HgAmHCl6 (space group P1, No. 1) was studied in ML-r2SCAN+rVV10, where its effective mass of holes equals 7.5 mₑ. Within ML-r2SCAN+rVV10, As6SnSe10 (space group R-3m, No. 166) is found to have an effective mass of holes of 0.37 mₑ.